Machine-learning estimates, not calculations

a Ti₃Se₄(101̄0) (P6₃/m)/SrCu₂O₂(100) (I4₁/amd) junction was studied in estimated r2SCAN+rVV10 (remark: this method failed a lab check: work of separation), where its work of separation equals 1.53 J/m².
Within estimated r2SCAN+rVV10, I4/mmm CsAuCl3(001) on Pnna GeAsSe(001) is found to have a work of separation of 0.17 J/m².
Within estimated r2SCAN+rVV10, Ce(111) on MgF2(110) (rutile structure) (remark: this method failed a lab check: a work of adhesion's change between two substrates) is found to have a work of separation of 0.88 J/m².
a LuS(100) (Fm3̄m)/NbN(100) (Fm3̄m) junction was studied in estimated r2SCAN+rVV10, where its work of separation equals 1.56 J/m².
Within estimated r2SCAN+rVV10, an Au(110) (Fm3̄m)/CdGeAs₂(100) (I4̄2d) junction (remark: this method failed a lab check: work of separation) is found to have a work of separation of 1.61 J/m².
Within estimated r2SCAN+rVV10, Fm-3m Au(100) on P63/mmc Ti2GaN(0001) is found to have a work of separation of 4.45 J/m².
Within estimated r2SCAN+rVV10, a CoSn₂(101) (I4/mcm)/NdCd(110) (Pm3̄m) junction is found to have a work of separation of 1.9 J/m².
Within estimated r2SCAN+rVV10, C2/m NbTe2(20-1) on Fm-3m K2Se(111) (remark: this method failed a lab check: work of separation) is found to have a work of separation of 0.29 J/m².
Within estimated r2SCAN+rVV10, a NbRu(101) (P4/mmm)/CaBr₂(110) (Pnnm) junction (remark: this method failed a lab check: work of separation) is found to have a work of separation of 0.75 J/m².
Within estimated r2SCAN+rVV10, the CuPd(110)–MoN-terminated MoN(112̄0) (δ-MoN structure) interface (remark: this method has passed no lab check, and failed one on pairs that react) is found to have a work of separation of 3.24 J/m².
Within estimated r2SCAN+rVV10, Ir(111) on Si-ended La2SiO5(010) (X1 oxyorthosilicate structure) (remark: this method failed a lab check: a work of adhesion's change between two substrates) is found to have a work of separation of 1.07 J/m².
Within estimated r2SCAN+rVV10, Fm-3m ThGe(100) on P63/mmc Zn(0001) is found to have a work of separation of 1.49 J/m².
Within estimated r2SCAN+rVV10, a ZrAl₃(001) (I4/mmm)/YMg(100) (Pm3̄m) junction is found to have a work of separation of 2.69 J/m².
a Cu₆Sn₅(001) (C2/c)/ScNiSb(110) (F4̄3m) junction was studied in estimated r2SCAN+rVV10 (remark: this method failed a lab check: work of separation), where its work of separation equals 1.9 J/m².
Within estimated r2SCAN+rVV10, a SrMg(100) (Pm3̄m)/Zr₃Te(100) (I4̄) junction is found to have a work of separation of 2.03 J/m².
a NdSF(001) (P4/nmm)/ScAlN₂(110) (Pmc2₁) [wurtzite (10-10)] junction was studied in estimated r2SCAN+rVV10, where its work of separation equals 0.98 J/m².